Surrogate-model predictions

| formula | functional | remark | work of separation [J/m²] |
|---|---|---|---|
| Li2Te(110) [Fm-3m] on a LiO(10-12) [P63/mmc] substrate | ML-predicted r²SCAN+rVV10 | - | 1.17 |
| MgSiN2(100) (β-NaFeO2 type) with an AgMg(110) overlayer | ML-predicted r²SCAN+rVV10 | this method failed its lab check | 1.68 |
| Pm-3m SrMg(110) on Fm-3m GeTe(110) | ML-predicted r²SCAN+rVV10 | this method failed a lab check: work of separation | 1.34 |
| HfSiS(001) [P4/nmm] on an YP(100) [Fm-3m] substrate | ML-predicted r²SCAN+rVV10 | - | 0.51 |
| P4/mbm YB4(001) on Im-3m Fe(110) | ML-predicted r²SCAN+rVV10 | - | 3.5 |
| CuSe2(010) [Pnnm] on an Au(111) [Fm-3m] substrate | ML-predicted r²SCAN+rVV10 | - | 1.04 |
| Li3As(0001) [P63/mmc] on a GaSb(111)A [F-43m] substrate | ML-predicted r²SCAN+rVV10 | - | 1.12 |
| AlTaO4(010) [Pbcn] on a PtO2(010) [Pnnm] substrate | ML-predicted r²SCAN+rVV10 | - | 1.15 |